Surrogate-model predictions for known or invented materials (not first-principles results):

We ran ML-r²SCAN+rVV10 on RuO2 (100)/CaMg2As2 (0001), lattice match 2 (remark: this method failed a lab check) and found that its work of separation is 1.6 J/m².
We ran ML-r²SCAN on amorphous GeAsTe (atomic ratio Ge:As:Te = 41:39:20) (remark: a learned potential made the glass) and found that its static dielectric constant is 24.